formula	functional	remark	n-type barrier height [eV]
Rh₂P/diamond (001) metal-semiconductor junction	ML-r2SCAN with HSE06 band edges	this method failed a lab check	4.50
GdSi/ZnO (0001) metal-semiconductor junction	ML-r2SCAN with HSE06 band edges	this method failed a lab check; 4f levels left out	-0.67
YNi/6H-SiC (0001) metal-semiconductor junction	ML-r2SCAN with HSE06 band edges	this method failed a lab check	0.89
GdSi₂/CdTe (001) metal-semiconductor junction	ML-r2SCAN with HSE06 band edges	this method failed a lab check; 4f levels left out	0.23
AuGa/GaN (0001) metal-semiconductor junction	ML-r2SCAN with HSE06 band edges	this method failed a lab check	1.04
Mg₂La/N-terminated diamond (001) metal-semiconductor junction	ML-r2SCAN with HSE06 band edges	this method failed a lab check	3.50
PtSn/Ge (001) metal-semiconductor junction	ML-r2SCAN with HSE06 band edges	this method failed a lab check	0.68
Cr₃Ge/In₂AsP (110) metal-semiconductor junction	ML-r2SCAN with HSE06 band edges	this method failed a lab check	-0.10